# Machine-learning estimates for possibly hypothetical materials (not calculations)

Crystal	Space group	System	Functional	Result
Sr4Bi2Te	Cc	-	ML-r²SCAN+rVV10 and r²SCAN	total infrared intensity 1223 km/mol
MgLa2Sn5	Cmcm	-	ML-r²SCAN	cohesive energy per atom with spin-orbit coupling (SOC) 3.65 eV atom⁻¹
Cu8Ni2Ir	C2/m	-	ML-r²SCAN	interband ε2 at 0.75 eV 63
Ga(010) on CaF2(110) (fluorite structure)	-	-	ML-r²SCAN+rVV10	separation between the metal and substrate slabs 2.55 Å
KZn2Se4	Cm	-	ML-r²SCAN+rVV10	glass limit of κ_lat 0.391 W m⁻¹ K⁻¹
Cs3NaGaBiTe5	C2221	-	ML-r²SCAN+rVV10 and r²SCAN	Frohlich constant for electrons 1.90
FeCu2Ti3	P4/mmm	-	ML-r²SCAN	average volume per atom 13.9 Å3/atom
Cs2Zr3BiPd4Pb	Pbcm	-	ML-r²SCAN	absorptive part ε2 of the complex permittivity for 633 nm light 13.7
scheelite-type rubidium periodate	-	-	ML-r²SCAN shifted to the HSE06 gap	reciprocal dispersive power 33.1
SiC2N4(111) on BaMoO4(112)	-	-	ML-r²SCAN+rVV10 with HSE06 band edges	ΔEc (film relative to the substrate) 1.65 eV
Rb2Li5B7O14	Ama2	-	ML-r²SCAN	hydrostatic bulk modulus 50 GPa
SeRuB2	Pnma	-	ML-r²SCAN	reflectivity for light of wavelength 450 nm 42.9 %
NbAsO4	Pna21	-	ML-r²SCAN	Frohlich constant for electrons 3.9
La2H8B2F6LiBrO	Cmcm	-	ML-r²SCAN+rVV10 and r²SCAN	Frohlich constant for electrons 14.3
InAl3O6	R-3	H_i	ML-r²SCAN, against HSE06's band edges	trap depth of the deepest defect level, relative to the nearest band edge 0.79 eV
TlFBr2I2	C2/c	-	ML-r²SCAN with spin–orbit coupling	coefficient α of the SOC-induced valence-band spin splitting 0.0000 eV Å